Calculated results with some random noise added

{"formula": "4H-SiC", "case": "Be substituting for Si directly beside a single Ge atom replacing Si", "xc": "approximate HSE06", "energy of the 0/-1 transition above the valence band top [eV]": 0.27}